Estimates for ideal, clean interfaces

1. LaNi₂(100)/ZrB₁₂(100): surrogate r2SCAN+rVV10 work of separation 3.9 J/m²